- glassy Te68Se20Ge12: ML-r2SCAN+rVV10 (remark: a learned potential made the glass) mean bond length 2.670 Å